# Properties predicted by machine learning (not first-principles results)

Calculations on Co2AuSi4 (R-3m) with ML-DFT-r2SCAN yield a DOS at E_F of 0.37 per eV per atom.
With ML-DFT-r2SCAN, we obtain for Rb₅Ga₉NiH₄ (P1̄) a vibrational contribution to the free energy at 50 K of 51 meV atom⁻¹.
Calculations on Tm₃RuO₇ (C222₁) (evaluated at temperature T = 300 K) with ML-DFT-r2SCAN yield a heat-capacity-weighted anharmonic linewidth (% of frequency) of 4.7.
With ML-r²SCAN+rVV10, we obtain for InSb₂ (Cmcm) a DOS at E_F of 0.36 per eV per atom.
With ML-DFT-r2SCAN, we obtain for Sr₂Ni₂Al₃ (C2/m) a second-order elastic constant C12 of 38 GPa.
Calculations on CuBSeTe (Cc) with ML-DFT-r2SCAN yield a hole Fröhlich coupling constant of 0.11.
Calculations on La₄Pt₃Rh (Pmm2) with ML-DFT-r2SCAN yield a reflectance at a wavelength of 650 nm of 49 %.
Calculations on CaEu₅Te₆ (C2/m) with ML-DFT-r2SCAN yield a reflectance at a wavelength of 550 nm of 22 %.
With ML-r²SCAN+rVV10, we obtain for Zn(H₂AsO₂)₂ (Pmma) a transverse sound velocity of 1.9 km s⁻¹.
Calculations on V_C in Sr₃Co(CO)₃ (P6₃/m) with ML-r²SCAN with HSE06 band edges (remark: further charges may be stable) yield a donor level (0/+1) below E_c of 1.4 eV.
With ML-DFT-r2SCAN, we obtain for LaPt2 (I4/mmm) a second-order elastic constant C44 of 42 GPa.
Calculations on NbMnPd₂ (P4/mmm) with ML-DFT-r2SCAN yield a reflectance at a wavelength of 633 nm of 60 %.
With ML-DFT-r2SCAN, we obtain for PbGeCrO6 (Fmmm) a hole density-of-states effective mass of 2.9 m_e.
Calculations on La2CuGa (Fm-3m) with ML-DFT-r2SCAN yield a Q_LSP (−ε′/ε″) at 633 nm of 0.1.
Calculations on Np₃Co₆Si₈Ir (Cmcm) with ML-DFT-r2SCAN yield a reflectance at a wavelength of 650 nm of 51 %.
With ML-DFT-r2SCAN, we obtain for CaCu4Al2 (I4/mmm) an interband contribution to ε_2 at 0.5 eV of 62.